Values estimated by a neural network for possibly hypothetical materials.

ZrNiMn2 (space group Cmcm), (010) face
functional: ML-r²SCAN
work function φ: 3.74 eV

amorphous Al50In20Sn16Mo14 oxide
functional: ML-r2SCAN+rVV10
remark: a learned potential made the glass
mass density: 5.09 g/cm^3

a-Ge0.15As0.09Sb0.36Te0.17S0.23
functional: ML-r2SCAN+D3
remark: a learned potential made the glass
predicted energy gap excluding band tails: 1.15 eV

C2H5Li2NO6S (space group P-421c), (112) face
functional: ML-r²SCAN
surface energy σ: 0.34 J/m2

Zr13Tl3N5 (space group P63/mcm), (0001) face
functional: ML-GGA-PBEsol
work function φ: 4.06 eV

SbAs3Au6 (space group P21/m), (20-1) face
functional: ML-r2SCAN+rVV10
surface energy σ: 0.64 J/m2

Fm-3m LaMg3(110) on Pnma Ca2Ge(100)
functional: ML-r2SCAN+rVV10 with HSE06 band edges
remark: this method failed a lab check
n-type Schottky barrier height: 0.29 eV

ScNiSi/CdTe(110) stack
functional: ML-r²SCAN
γ_int: 0.42 J/m2

NiV2O6 (space group C2/m)
functional: ML-HSE06
optical permittivity ε_opt: 5.05

face-centered cubic Pt(100)/palmierite-type Ba3P2O8(0001)
functional: ML-r2SCAN+rVV10 with HSE06 band edges
remark: this method failed a lab check
n-type Schottky barrier height: 5.00 eV

MgZrSe3 (space group C2), N on Se's site, in the growth that favours it most
functional: ML-r2SCAN with HSE06 band edges
remark: further charges may be stable
energy of defect formation with the Fermi level at the gap centre: 1.23 eV

SrCa3 (space group P63/mmc)
functional: ML-r²SCAN
Drude plasma frequency: 2.83 eV

V3Pt/Si(111) stack, with interfacial Zn
functional: ML-r2SCAN with HSE06 band edges
remark: this method failed a lab check
n-type Schottky barrier height: 0.54 eV

YAlI2Br4 (space group P-1)
functional: ML-r²SCAN
effective mass of electrons: 2.69 m_0

ZnCdSe2 (space group I-42d), Se_{Zn} center
functional: ML-HSE06
remark: further charges may be stable
charge-state transition level (1−/0) referenced to the VBM: 1.73 eV

hexagonal Sm(0001)/tetragonal AgAlSe2(101)
functional: ML-r2SCAN+rVV10 with HSE06 band edges
remark: this method failed a lab check; 4f levels left out
n-type Schottky barrier height: 0.38 eV